Estimates for ideal, clean interfaces

Within estimated r²SCAN+rVV10, RhTe(10-11)/ZrAl3(101) is found to have a work of separation W_sep of 3.29 J/m2. Within estimated r²SCAN+rVV10, CuAu3(100)/TaNi3(001) is found to have a work of separation W_sep of 3.5 J/m2. C2/m Ni3Sn4(001) on P4/nmm TaMoN(001) was studied in estimated r²SCAN+rVV10, where its work of separation W_sep equals 1.7 J/m2. Within estimated r²SCAN+rVV10, InTe(111)/Ti6O(0001) is found to have a work of separation W_sep of 2.51 J/m2. VRh3(111)/Ir(111) was studied in estimated r²SCAN+rVV10, where its work of separation W_sep equals 5.92 J/m2. Within estimated r²SCAN+rVV10, CoGa3(100)/AlB2-type YSi2(10-10) is found to have a work of separation W_sep of 2.4 J/m2. Ta2AlC(0001)/Ga2Te5(101) was studied in estimated r²SCAN+rVV10 (remark: this method failed a lab check: work of separation), where its work of separation W_sep equals 3.07 J/m2. P63/mmc Lu(10-10) on I4/mcm Fe2B(001) was studied in estimated r²SCAN+rVV10, where its work of separation W_sep equals 4.06 J/m2. Within estimated r²SCAN+rVV10, TlInSe2(100)/BaWO4(101) is found to have a work of separation W_sep of 0.21 J/m2. P212121 KAs(001) on Cmce P(010) was studied in estimated r²SCAN+rVV10, where its work of separation W_sep equals 0.4 J/m2. Fd-3m LiZn(100) on Fm-3m Ag(100) was studied in estimated r²SCAN+rVV10, where its work of separation W_sep equals 1.8 J/m2. cubic GeTe(110)/AlWO4(20-1) was studied in estimated r²SCAN+rVV10, where its work of separation W_sep equals 0.6 J/m2. Fm-3m Cu(100) on P-3m1 Sb2Te(0001) was studied in estimated r²SCAN+rVV10, where its work of separation W_sep equals 1.37 J/m2. Within estimated r²SCAN+rVV10, Ga(001)/Cu2ZnGeS4(001) (remark: this method failed a lab check: work of separation) is found to have a work of separation W_sep of 0.8 J/m2. Ag(111)/Gd2BiO2(103) was studied in estimated r²SCAN+rVV10, where its work of separation W_sep equals 1.14 J/m2. Within estimated r²SCAN+rVV10, Mo(100)/TlSbTe2(10-14) (remark: this method failed a lab check: work of separation) is found to have a work of separation W_sep of 3.2 J/m2. AuZn(100)/Bi2Ir2O7(100) was studied in estimated r²SCAN+rVV10, where its work of separation W_sep equals 2.27 J/m2. Within estimated r²SCAN+rVV10, FeAl6(001)/MgO2H2(0001) (remark: this method failed a lab check: work of separation) is found to have a work of separation W_sep of 0.56 J/m2. Within estimated r²SCAN+rVV10, NbSi2(10-11)/Al(110) is found to have a work of separation W_sep of 2.48 J/m2. Within estimated r²SCAN+rVV10, Au(100)/CoF2(110) (remark: this method failed a lab check: work of separation) is found to have a work of separation W_sep of 0.74 J/m2. I4/m Ti5Se4(110) on P-3m1 Co2AlSi2(11-20) was studied in estimated r²SCAN+rVV10, where its work of separation W_sep equals 1.5 J/m2. Within estimated r²SCAN+rVV10, Sn(100)/Zn2SnO4(001) [spinel (100)] (remark: this method failed a lab check: work of separation) is found to have a work of separation W_sep of 1.37 J/m2. Within estimated r²SCAN+rVV10, Fd-3m LuRh2(111) on P63/mmc Ru(10-10) is found to have a work of separation W_sep of 4.52 J/m2. Pm-3m TbHg(111) on R-3m PdCoO2(0001) was studied in estimated r²SCAN+rVV10, where its work of separation W_sep equals 4.63 J/m2.